| Crystal | Theory | C44 [GPa] |
|---|---|---|
| Chevrel-phase DyMo6Se8 | ML-r2SCAN | 45.4 |